Estimated by a model fitted to DFT

Calculations on the MoC(10-10)/Al(110) interface with ML-r2SCAN+rVV10 yield an interface separation energy of 3.66 J m-2.
With ML-r2SCAN+rVV10, we obtain for Fm-3m TaN(100) on I4/mmm Ca4Sb2O(001) (remark: this method failed a lab check: work of separation) an interface separation energy of 0.96 J m-2.
With ML-r2SCAN+rVV10, we obtain for the TbHg(100)/Zr5Si3(10-10) interface an interface separation energy of 2.98 J m-2.
Calculations on Fm-3m GeTe(100) on I41/amd Mg2NF(001) with ML-r2SCAN+rVV10 yield an interface separation energy of 1.01 J m-2.
With ML-r2SCAN+rVV10, we obtain for P4/mmm CoPt(100) on Fm-3m Yb(100) an interface separation energy of 3.86 J m-2.
Calculations on the SrCaGe(100)/InAs(110) interface with ML-r2SCAN+rVV10 yield an interface separation energy of 0.87 J m-2.
Calculations on the TiB2(0001)/Ti3O(10-10) interface with ML-r2SCAN+rVV10 yield an interface separation energy of 5.12 J m-2.
Calculations on Fd-3m Fe3O4(100) on Fm-3m Pt(100) with ML-r2SCAN+rVV10 yield an interface separation energy of 3.08 J m-2.